Estimates, from a fitted model

compound | ML-estimated ion-clamped dielectric constant
Cu3NPd0.168Cd0.007 10.3
InCl3 3.16
Ho2CoS4 6.7
P2S3 5.7
NdMnBS5 6.9
Dy2Pt2SeO6 5.5
Ca0.02Be2.98N2 4.29
BeSn2Se5 8.0
SnV4S8 12.7
cubic Cd2Si [Fm-3m] 17.3
YFeSi2O7 3.35
Al0.32In0.68P 8.5
Ca3P6N8O6 3.60
Ba7Ti4Zn3Cu3O21 4.46
BiF6 2.46
cubic La2Ti2S7 [Fd-3m] 10.3
Ca4Mg4VN7 5.3
ScH3 7.4
FeH7MoO8 3.25
Ba3.84Ca0.16As2.6 8.9
Sr3N2 6.0